These calculated values have been blurred a little, so none is exact.

Applied to C on the Si site neighboring a Si monovacancy (C(Si)–V(Si)) in beta-trisilicon tetranitride (P6₃/m, #176) (remark: the host may rearrange around C_Si–v_Si(-2); C_Si–v_Si(-4) may not be converged; C_Si–v_Si can rearrange into a lower defect), approximate HSE06 gives the E(4-/2-) - E_VBM as about 2.89 eV.
The highest saddle-point energy for solute jumps obtained with approximate HSE06 for diffusion of Si-site S via Si vacancies in 3C-carborundum (F4̄3m, #216, singly positive, unpaired electrons: 1) is 1.34 eV.
Question: For a substitutional As dopant neighboring a substitutional Si dopant (As(Ge)–Si(Ge)) in germanium, what is the association energy for neutral defects (energy cost of separating the pair) in approximate HSE06? Answer: 0.50 eV.
Note that the approximate r2SCAN with HSE06 band edges EF − Ev at the interface for the Sc₅Si₃/InGaAs₂(110) interface (remark: this method failed its lab check) is 0.32 eV.
Note that the approximate r²SCAN E_mig for 3D diffusion for diffusion of Sn-site Al via Sn vacancies in rutile stannic oxide (P4₂/mnm, #136, net charge -5) (remark: The guest and the vacancy have formal charges of one sign, so they may repel, and be kept together only by the definition) is 1.36 eV.
This section concerns Mo on the Ga site (Mo(Ga)) in monoclinic gallia, whose E(0/+) - E_VBM in approximate HSE06 is about 3.44 eV.
